# Approximate values from a learned model for possibly hypothetical materials (not simulated directly)

1. cubic ZrOS(110) with a tetragonal Cu2HgSiTe4(001) overlayer: ML-r2SCAN+rVV10 with HSE06 band edges CBM of Cu2HgSiTe4 relative to ZrOS -0.5 eV
2. rhombohedral NaRhO2(10-14) with a cubic NaBr(100) overlayer: ML-r2SCAN+rVV10 with HSE06 band edges CBM of NaBr relative to NaRhO2 -0.1 eV
3. SiO2(001) [P41212] with a cubic BaO(100) overlayer: ML-r2SCAN+rVV10 with HSE06 band edges CBM of BaO relative to SiO2 -1.3 eV
4. cubic ZrO2(110) with a phase III KNO3(11-20) overlayer: ML-r2SCAN+rVV10 with HSE06 band edges CBM of KNO3 relative to ZrO2 -1.3 eV
5. tetragonal Zr3GeO8(103) with an orthorhombic La4O4Se3(010) overlayer, lattice match 2: ML-r2SCAN+rVV10 with HSE06 band edges CBM of La4O4Se3 relative to Zr3GeO8 -1.2 eV
6. P-4m2 CdZnTe2(100) [zincblende (110)] on P63/mmc MoTe2(0001), fit 2: ML-r2SCAN+rVV10 with HSE06 band edges CBM of CdZnTe2 relative to MoTe2 0.2 eV
7. cubic ZnGa2O4(110) with an orthorhombic PtF4(010) overlayer: ML-r2SCAN+rVV10 with HSE06 band edges CBM of PtF4 relative to ZnGa2O4 -1.4 eV
8. rhombohedral Bi2Te2S(0001) with a cubic PbSe(111) overlayer: ML-r2SCAN+rVV10 with HSE06 band edges CBM of PbSe relative to Bi2Te2S 1.1 eV
9. orthorhombic LaGaO3(100) with a tetragonal AlInP2(100) [zincblende (110)] overlayer: ML-r2SCAN+rVV10 with HSE06 band edges CBM of AlInP2 relative to LaGaO3 -0.1 eV
10. cubic BP(100) with a cubic InP(100) overlayer: ML-r2SCAN+rVV10 with HSE06 band edges CBM of InP relative to BP -0.8 eV
11. cubic Ge(100) with a hexagonal CdS(10-10) overlayer, lattice match 3: ML-r2SCAN+rVV10 with HSE06 band edges CBM of CdS relative to Ge -0.3 eV
12. cubic PbS(100) with a zircon-type TaBO4(110) overlayer: ML-r2SCAN+rVV10 with HSE06 band edges CBM of TaBO4 relative to PbS 0.5 eV
13. tetragonal Sr3Ti2O7(001) with a cubic GaAs(111)B overlayer: ML-r2SCAN+rVV10 with HSE06 band edges CBM of GaAs relative to Sr3Ti2O7 0.8 eV
14. tetragonal AgLaOS(001) with a cubic Ag2O(110) overlayer: ML-r2SCAN+rVV10 with HSE06 band edges CBM of Ag2O relative to AgLaOS -1.3 eV
15. cubic ZrO2(111) with an orthorhombic Ag3PSe4(110) overlayer, lattice match 2: ML-r2SCAN+rVV10 with HSE06 band edges CBM of Ag3PSe4 relative to ZrO2 -1.2 eV
16. hexagonal AlN(11-20) with a tetragonal BaO2(001) overlayer: ML-r2SCAN+rVV10 with HSE06 band edges CBM of BaO2 relative to AlN -2.1 eV
17. cubic BaF2(110) with a tetragonal MgF2(110) overlayer, lattice match 3: ML-r2SCAN+rVV10 with HSE06 band edges CBM of MgF2 relative to BaF2 0.2 eV
18. cubic La2Hf2O7(110) with a cubic RbCl(110) overlayer: ML-r2SCAN+rVV10 with HSE06 band edges CBM of RbCl relative to La2Hf2O7 -0.3 eV
19. Cmcm SnSe(010) on R-3m AgInO2(01-12): ML-r2SCAN+rVV10 with HSE06 band edges CBM of SnSe relative to AgInO2 0.4 eV
20. orthorhombic ScAlN2(010) [wurtzite (10-10)] with a rhombohedral LiTaO3(11-20) overlayer: ML-r2SCAN+rVV10 with HSE06 band edges CBM of LiTaO3 relative to ScAlN2 -1.2 eV
21. P-4m2 InGaSb2(001) [zincblende (100)] on Ia-3 Dy2O3(110): ML-r2SCAN+rVV10 with HSE06 band edges (remark: 4f levels left out) CBM of InGaSb2 relative to Dy2O3 -2.0 eV
22. trigonal Tm2O2S(0001) with a monoclinic As2Te3(100) overlayer: ML-r2SCAN+rVV10 with HSE06 band edges (remark: 4f levels left out) CBM of As2Te3 relative to Tm2O2S -2.7 eV
23. P-4m2 Si3Ge(110) [diamond structure (100)] on Fd-3m Si(111): ML-r2SCAN+rVV10 with HSE06 band edges CBM of Si3Ge relative to Si -0.1 eV
24. SiC(110) [F-43m] with an orthorhombic Sr3GeO(100) overlayer: ML-r2SCAN+rVV10 with HSE06 band edges CBM of Sr3GeO relative to SiC 0.2 eV